Surrogate-model predictions

{"formula": "HZO (HfZrO4)", "sg": "Pc", "case": "nearest-neighbor O_i–K_i pair, an ordered alloy", "xc": "surrogate HSE06", "binding energy (positive if they attract) (K_i(+1) + O_i(+1) → K_i–O_i(+2)) [eV]": 0.05}
{"formula": "monoclinic hafnia", "case": "nearest-neighbor O_i–V_Hf pair", "xc": "ML-predicted HSE06", "binding energy (positive if they attract) (between neutral defects) [eV]": 1.94}
{"formula": "cubic yttria", "sg": "Ia-3", "case": "vanadium interstitial complexed with the Mn interstitial", "xc": "ML-predicted HSE06", "binding energy (positive if they attract) (Mn_i(+1) + vanadium_i(+1) → Mn_i–vanadium_i(+2)) [eV]": 0.44}
{"formula": "Si2N2O", "sg": "Cmc21", "case": "Nb on Si's site next to a vacancy of Si", "xc": "ML-predicted HSE06", "binding energy (positive if they attract) (Fermi level at the conduction band's bottom) [eV]": -0.92}